Learned estimates of DFT results for materials that may not exist:

Formula, Method, Remark, Result
"amorphous Se-Te-Ge (35 at.% Te and 30 at.% Ge, balance Se)", ML-r2SCAN+D3, a learned potential made the glass, predicted gap without tail states 1.18 eV
amorphous Sb13Ga14Ge12Se61, ML-HSE06, a learned potential made the glass, predicted gap without tail states 2.22 eV
"amorphous SiLaScON (21.5 at.% Si, 9.8 at.% La, 7.8 at.% Sc, 44.5 at.% O and 16.5 at.% N)", ML-HSE06, a learned potential made the glass, predicted gap with tail states 4.38 eV
"amorphous LaSiYScON (19.9 at.% La, 11.8 at.% Si, 8.5 at.% Y, 2.1 at.% Sc, 34.6 at.% O and 23.1 at.% N)", ML-HSE06, a learned potential made the glass, predicted gap with tail states 3.59 eV
amorphous Sb31Ga14Te9S46, ML-r2SCAN+D3, a learned potential made the glass, predicted gap without tail states 1.47 eV
amorphous La52Si45Y3 oxynitride with 27% N, ML-r²SCAN, a learned potential made the glass, predicted gap with tail states 3.23 eV
"amorphous Se-Te-As-Al (35 at.% Te, 15 at.% As and 4 at.% Al, balance Se)", ML-HSE06, a learned potential made the glass, predicted gap without tail states 1.62 eV
amorphous Si19Ge7Te41Ga33, ML-r2SCAN+D3, a learned potential made the glass, predicted gap without tail states 1.38 eV
"amorphous Te-Se-Si (35 at.% Se and 18 at.% Si, balance Te)", ML-r2SCAN+D3, a learned potential made the glass, predicted gap without tail states 1.31 eV
"amorphous Se-Si-Ga (28 at.% Si and 7 at.% Ga, balance Se)", ML-HSE06, a learned potential made the glass, predicted gap without tail states 2.82 eV
"amorphous SiTiAlON (21.7 at.% Si, 13.2 at.% Ti, 1.8 at.% Al, 44.9 at.% O and 18.4 at.% N)", ML-r²SCAN, a learned potential made the glass, predicted gap with tail states 2.02 eV
amorphous yttrium silicon oxide (Y0.8Si0.2O1.6), ML-HSE06, a learned potential made the glass, predicted gap with tail states 5.17 eV
"amorphous Te-Ge-Se-Sb (15 at.% Ge, 11 at.% Se and 8 at.% Sb, balance Te)", ML-r2SCAN+D3, a learned potential made the glass, predicted gap without tail states 0.99 eV
"amorphous SiAlScON (17.5 at.% Si, 16 at.% Al, 5.5 at.% Sc, 48.8 at.% O and 12.2 at.% N)", ML-HSE06, a learned potential made the glass, predicted gap with tail states 4.46 eV
"amorphous Se-Ga-Sb-Si (17 at.% Ga, 14 at.% Sb and 7 at.% Si, balance Se)", ML-HSE06, a learned potential made the glass, predicted gap without tail states 2.27 eV
amorphous La56Si31Ta13 oxynitride with 34% N, ML-HSE06, a learned potential made the glass, predicted gap with tail states 3.88 eV